Estimated by a model fitted to DFT

formula; method; remark; result
monoclinic Pt6Si5 (001) grown on orthorhombic BaZnOS (110); ML-predicted r2SCAN+rVV10; this method failed a lab check: work of separation; work of separation per unit area 1.94 J/m²
fluorite-type DyH2 (110) grown on bcc V (110); ML-predicted r2SCAN+rVV10; -; work of separation per unit area 2.45 J/m²
AlB2-type ThNi2 (10-10) grown on orthorhombic TiGe2 (111); ML-predicted r2SCAN+rVV10; -; work of separation per unit area 3.85 J/m²
P213 RhSi(110) on Pnnm CaBr2(110); ML-predicted r2SCAN+rVV10; this method failed a lab check: work of separation; work of separation per unit area 0.3 J/m²
A15 Nb3Au (110) grown on rhombohedral RbLuSe2 (0001); ML-predicted r2SCAN+rVV10; this method failed a lab check: work of separation; work of separation per unit area 0.47 J/m²
orthorhombic YGe (111) grown on orthorhombic Mo2C (101); ML-predicted r2SCAN+rVV10; -; work of separation per unit area 3.22 J/m²
B-ended MgB2 (0001)–Ga (010) interface; ML-predicted r2SCAN+rVV10; this method has passed no lab check, and failed one on pairs that react; interface separation energy 3.16 J/m²
TaB (101)–TiN (001) interface; ML-predicted r2SCAN+rVV10; this method has passed no lab check, and failed one on pairs that react; interface separation energy 2.11 J/m²
Ti-ended Ti3AlC2 (0001)–Li (110) interface; ML-predicted r2SCAN+rVV10; this method has passed no lab check, and failed one on pairs that react; interface separation energy 1.93 J/m²
orthorhombic RuB2 (100) grown on hexagonal Co (10-11); ML-predicted r2SCAN+rVV10; -; work of separation per unit area 3.98 J/m²
pyrite-type CuS2 (110) grown on orthorhombic LaInO3 (100); ML-predicted r2SCAN+rVV10; this method failed a lab check: work of separation; work of separation per unit area 1.22 J/m²
P4/mmm NbRu(110) on P21/m MoTe2(001); ML-predicted r2SCAN+rVV10; -; work of separation per unit area 1.94 J/m²